Surrogate-model predictions for known or invented materials (not calculations):

| crystal | symmetry | case | functional | result |
|---|---|---|---|---|
| SrAcAlS4 | P21/m, no. 11 | at 300 K | ML-r2SCAN+rVV10 | isotopically pure lattice thermal conductivity 1.04 W/(m K) |
| Bi2(SO3)3 | P21/c, no. 14 | - | ML-DFT (r2SCAN) | mean lattice thermal conductivity with one isotope of each element at 300 K by the Boltzmann equation in r2SCAN 0.87 W/(m K) |
| Mg4TeSe2S | P-4m2, no. 115 | - | ML-r2SCAN+rVV10 | mean lattice thermal conductivity with one isotope of each element at 300 K by the Boltzmann equation in r2SCAN 11.0 W/(m K) |
| KLi3Ca4Bi4Te12 | Pna21 | - | ML-r2SCAN+rVV10 | mean lattice thermal conductivity with one isotope of each element at 300 K by the Boltzmann equation in r2SCAN 0.77 W/(m K) |